Predictions of a model fitted to DFT for possibly hypothetical materials (not first-principles results):

With ML-HSE06, we obtain for YHf9Zr7N8 (#193) a predicted band gap of 0.00 eV. With ML-HSE06+SOC, we obtain for In0.4375Ga0.5625As/Al0.125Ga0.875P on GaAs(001) (remark: this method failed a lab check) a hole barrier from the first layer into the second of 0.52 eV. Calculations on the IrO2(110)/monolayer SnSe junction with ML-r²SCAN+rVV10 with HSE06 band edges (remark: this method failed a lab check) yield an electron barrier of 0.90 eV. Calculations on V_N in GaIn2N3 (#1) with ML-r²SCAN with HSE06 band edges (remark: further charges may be stable) yield a transition level above valence band (+1/0) of 1.21 eV. Calculations on Mg_i in Y3Ga5O12 (#230) with an ML model of the study of a defect (r²SCAN, against HSE06's band edges, with one trapped carrier's self-interaction removed) (remark: further charges may be stable) yield a defect's formation energy in mid-gap, under the growth that favours it of 1.65 eV. With ML-r²SCAN, we obtain for U7Al7Ga2Se16 (P-31m) an energy of formation of -1.15 eV/atom. With ML-r²SCAN, we obtain for Al in dilute solid solution in omega-Hf a heat of solution from its element of -0.53 eV. Calculations on Ni3Si on GaSb(110) with ML-r²SCAN yield an interface energy of 1.06 J/m². With ML-r²SCAN, we obtain for Be dissolved in Al at 500 K a free energy of segregation to grain boundaries of -0.38 eV. Calculations on a RbGeI3(110) (Pm-3m)/Cu(111) (Fm-3m) junction with ML-r²SCAN+rVV10 (remark: this method failed a lab check) yield a work of separation of 0.91 J/m². Calculations on RuAl3(100) (#136) (from the bulk band edges) with ML-HSE06 yield an ionization energy of 4.41 eV. Calculations on Ti7Pm5Tl2Sn2N4 (#164) with ML-r²SCAN+rVV10 (remark: 4f levels left out) yield a predicted band gap of 0.00 eV. With ML-r²SCAN+rVV10, we obtain for a-Ba16.9Sc13.6Ge10.7O58.8 (remark: a learned potential made the glass) a Young's modulus of 62 GPa. Calculations on Pt3Sn(111) on Si-ended La2SiO5(010) (X1 oxyorthosilicate structure) with ML-r²SCAN+rVV10 with HSE06 band edges yield an electron barrier of 2.92 eV. With ML-r²SCAN, we obtain for V_In⁰ in Sr4Zn3In (#25) (in the indium-rich limit) a defect formation energy of 1.41 eV. Calculations on an Al(111) (Fm-3m)/NbIr(101) (P4/mmm) junction, lattice match 2 with ML-r²SCAN+rVV10 (remark: this method failed a lab check) yield a work of separation of 3.82 J/m². Calculations on Cr5Co6Ni9As20 (#51) with ML-r²SCAN yield a phonon-limited resistivity at 300 K of 63 μΩ cm. With ML-r²SCAN+D3, we obtain for a-AlAsSbSe (atomic ratio Al:As:Sb:Se = 12:5:12:71) (remark: a learned potential made the glass) a predicted gap without tail states of 1.36 eV. Calculations on Y4Al6O15 (#15) with ML-HSE06 yield a predicted band gap of 6.03 eV. With ML-r²SCAN+rVV10, we obtain for the NiSi2(110)/monolayer WSe2 junction a unrelaxed work of separation of 0.37 J/m². With ML-r²SCAN+rVV10, we obtain for Tl(0001) bonded to TiC(001) (remark: this method failed a lab check) a work of separation of 1.09 J/m². Calculations on Nb on AlSb(001) with ML-r²SCAN yield an interface energy of 0.58 J/m². Calculations on BaIn2P2 (#166) with ML-r²SCAN and r²SCAN+rVV10 yield a static permittivity of 17.6. Calculations on Sc2Ga4Si3O15 (P1) with ML-HSE06 (remark: without LO-TO splitting) yield a top optical phonon of 1078 cm-1.